ML-r2SCAN+rVV10 with HSE06 band edges predicts that the K_Ba defect in Bi4Mg5Ba in P-3m1, #164 (remark: further charges may be stable) has a (−/0) acceptor level above the valence band of 0.0 eV.